At the ML-DFT (r2SCAN) level, LaPtGe2(111) surface (Cmcm) shows an E_vac − E_F of 3.9 eV. According to ML-r²SCAN+rVV10 with HSE06 band edges, Ag(001) on Ga2O3(11−20) (corundum structure) has a Schottky barrier Φ_n of 0.5 eV. At the ML-r²SCAN, from the Fermi surface level, Pd2Ga (C2/m) shows an average plasma frequency of 5.5 eV. At the ML-DFT (r2SCAN) level, WO2(SeO3) (Cc) shows a m_e* of 1.6 m0.